compound; space group; case; theory; remark; result
BeV2O6; I41/acd; -; ML-r2SCAN meta-GGA; -; hole mass 6 m_e
YTc2Si; Cmcm; (010) surface; ML-r2SCAN meta-GGA; -; work function 2.8 eV
V2NiPd8; C2/m; -; ML-HSE06 hybrid DFT; -; predicted band gap 0.0 eV
YPt2/β-Ga2O3(001) Schottky contact; -; -; ML-r²SCAN with HSE06 band edges; this method failed a lab check; electron barrier 0.1 eV
SrGe(AsO4)2; C2/m; -; ML-r2SCAN meta-GGA; -; electronic permittivity 3.1
erbium protactinium arsenide (ErPa3As4); P4/mmm; -; ML-r²SCAN+rVV10; -; formation energy -1.3 eV/atom
Ba6AgAl2; P42/mnm; -; ML-r2SCAN meta-GGA; -; predicted band gap 0.0 eV
Fm-3m ScSb(100) on P-6m2 LiPd(10-11); -; -; ML-r²SCAN+rVV10; this method failed a lab check; work of separation 1.7 J/m²
Bi3La on amorphous Al2O3; -; -; ML-r2SCAN meta-GGA; a learned potential made the glass; unrelaxed work of separation 1.1 J/m²
Ga-Ir compound GaIr3; Pm-3m; (110) slab; ML-r2SCAN meta-GGA; -; surface energy 2.2 J/m2
crystalline Nb3Pt/HfO2 interface, interfacial oxygen 7 nm⁻²; -; -; ML-r2SCAN meta-GGA; a learned potential made the glass; unrelaxed work of separation 3.1 J/m²
Sr2Mg2Sb3; C2/m; (40-3) surface; ML-r2SCAN meta-GGA; -; surface energy 0.5 J/m2
strontium copper zinc fluoride (SrCuZnF6); C2; at 300 K; ML-r2SCAN meta-GGA; -; isotopically pure lattice thermal conductivity 2.2 W/(m K)
barium strontium fluoride (BaSr2F6); I4/mmm; La substitutional on Sr; ML-r²SCAN with HSE06 band edges; further charges may be stable; transition level above valence band (+1/0) 8.0 eV
Sn(100) deposited on La-ended La2SiO5(010); -; -; ML-r²SCAN+rVV10 with HSE06 band edges; -; electron barrier 2.4 eV
tetragonal TeO2(101) on a rhombohedral ScAlCO(01-12) substrate; -; -; ML-r²SCAN+rVV10; this method failed a lab check; work of separation 1.6 J/m²
Ga4STe3; P63/mmc; -; ML-r²SCAN+rVV10; -; shear modulus 18 GPa
In0.625Al0.375As/In0.3125Al0.125Ga0.5625Sb on In0.375Ga0.625As(001); -; -; ML-HSE06 + spin-orbit coupling; this method failed a lab check; electron barrier from the first layer into the second 0.3 eV
Co6N6OF17; P31m; -; ML-r²SCAN+U+rVV10 and HSE06; -; electronic permittivity 2.2
yttrium copper tin selenide (YCuSnSe3); P-1; -; ML-r2SCAN meta-GGA; -; hole mass 0.9 m_e
Ta-Au compound Ta3Au; Pnma; (100) slab; ML-r2SCAN meta-GGA; -; work function 4.2 eV
orthorhombic PdF4(100) grown on c-BN(100), lattice match 2; -; -; ML-r²SCAN+rVV10 with HSE06 band edges; -; valence offset (film less substrate) -0.4 eV
BaFe2O20Si8Zn; Cm; -; ML-r²SCAN+U; -; predicted band gap 3.0 eV
ClCu6GdO8; Fm-3m; -; ML-HSE06 hybrid DFT; -; predicted band gap 0.0 eV